Rough figures, taken from calculations and perturbed at random

At the approximate HSE06 level, Ca on the Hf site beside C on the O site in monoclinic HfO2 (space group P21/c) (remark: the host may rearrange around C_O–Ca_Hf(+1)) shows a binding energy of the pair in charge state +1 of 2.44 eV.
According to approximate HSE06, Fe on Ga's site next to In on Ga's site in wurtzite GaN (space group P63mc) has a fixed-charge binding energy (q = -1) of -0.01 eV.
According to approximate HSE06 hybrid DFT, a complex of a vanadium substitutional on silicon and a boron substitutional on silicon in 4H-SiC has an E$_b$ (positive if bound) for Fermi level at the conduction band minimum of -0.18 eV.